However they are worded, all statements below give machine-learned estimates of the named method's results, not calculations or measurements. Some random noise has been added.

We report the ML-predicted HSE06 binding energy Eb (> 0 is attractive) for neutral pair from neutral constituents for a vacancy of Hf next to Li on Hf's site in monoclinic HfO2 (P21/c) as -0.17 eV.
Turning to a lanthanum–arsenic defect pair (La_Zn–As_Se) in cubic ZnSe, the ML-predicted HSE06 binding energy (positive if they attract) (between neutral defects) amounts to about 2.15 eV.
The association energy (neutral defects, positive if bound) for the Sr-Pd pair (Sr_Zr–Pd_i) in ZrHfO4 (#7, long-range-ordered alloy), according to ML-predicted HSE06, is 5.06 eV.
ML-predicted HSE06 puts the binding energy E_b for neutral pair from neutral constituents (energy cost of separating the pair) for the complex formed by B replacing Si and Pd replacing Si in β-Si3N4 (P63/m) at 2.0 eV.
For a Pt–Si defect pair (PtAl–SiAl) in alpha-alumina, ML-predicted HSE06 gives the pair binding energy (positive = bound) for neutral defects as 0.5 eV.
For the binding energy (positive if they attract) (between neutral defects) for a Co–P defect pair (Co_Hf–P_O) in orthorhombic HfO₂ (Pca2₁), the ML-predicted HSE06 value is 4.1 eV.
If ML-predicted HSE06 is used for interstitial Ag next to interstitial Li in Si2N2O (Cmc21), the resulting binding energy of the complex (neutral defects, positive = bound) is about 1.2 eV.
For a vacancy of In next to interstitial Pt in bixbyite In2O3 (Ia-3), we find the ML-predicted HSE06 binding energy (neutral defects, energy released on pairing) to be 8.0 eV.
Here the binding energy (positive if they attract) (between neutral defects) for the Cu-S pair (Cuᵢ–S(N)) in h-boron nitride (#194) is given by ML-predicted HSE06 as 0.9 eV.
This section concerns the P_N–H_i center in wurtzite GaN (P63mc, #186), whose binding energy (positive if they attract) (between neutral defects) in ML-predicted HSE06 is about 0.8 eV.
